Approximate values from a learned model (not first-principles results)

According to ML-r²SCAN shifted to the HSE06 gap, CsKRbHf2AgO6 (Cmcm, orthorhombic) has an Abbe value of 35.6. According to ML-r²SCAN shifted to the HSE06 gap, K2ZrCl3F3 (P-3, trigonal) has an Abbe value of 40.3. At the ML-r²SCAN+rVV10 shifted to the HSE06 gap level, CsK2InCl6 (R3, rhombohedral) shows an Abbe value of 40.8. At the ML-r²SCAN+rVV10 shifted to the HSE06 gap level, CsTbS2 (P2_1/m, monoclinic) shows an Abbe value of 15.4. At the ML-r²SCAN+rVV10 shifted to the HSE06 gap level, C6H8ClPO2 (P-1, triclinic) shows an Abbe value of 32.9. According to ML-r²SCAN+rVV10 shifted to the HSE06 gap, B20H20N4 (Pm-3n, cubic) has an Abbe value of 34.7. At the ML-r²SCAN+rVV10 shifted to the HSE06 gap level, C8H24F6N2P (R-3, rhombohedral) shows an Abbe value of 84. According to ML-r²SCAN+rVV10 shifted to the HSE06 gap, NiSb2H4F16 (P-1) has an Abbe value of 82. At the ML-r²SCAN+rVV10 shifted to the HSE06 gap level, C14H15N3OS (P2_1, monoclinic) shows an Abbe value of 17.7. At the ML-r²SCAN+rVV10 shifted to the HSE06 gap level, Si16H11F3N2O3 (P-1, triclinic) shows an Abbe value of 10.0. According to ML-r²SCAN shifted to the HSE06 gap, SrCa2F7 (C2/m) has an Abbe value of 8.3. According to ML-r²SCAN shifted to the HSE06 gap, Tm2Sn28Se35S3 (P2_1, monoclinic) has an Abbe value of 6.25.